Machine-learning estimates, not calculations

In2O3, Ba in interstitial configuration [+2], bixbyite / ML-predicted HSE06 / hopping barrier for long-range diffusion 1.97 eV
zinc telluride (ZnTe), diffusion of interstitial vanadium, charge state 0 / ML-r2SCAN / migration barrier 1.05 eV
β-Si3N4, Fe(i) carrying total charge +2 / estimated r2SCAN / kinetic barrier to long-range diffusion 0.32 eV
rhombohedral LiTaO3, diffusing Se interstitials, q = -2 / estimated r2SCAN / long-range migration barrier 1.18 eV
TiO2 (I41/amd), migration of interstitial tellurium, anatase, charge 0 / surrogate r2SCAN / migration barrier 1.01 eV
SiC (P63mc), +1 state of Sc atom at an interstitial site, 4H / estimated r2SCAN / activation energy for migration 2.59 eV
AlN (P63mc), +1 state of diffusing Ni interstitials, wurtzite / estimated r2SCAN / migration barrier 0.98 eV
rutile GeO2, +1 state of Pd(i) / ML-r2SCAN / migration barrier 0.44 eV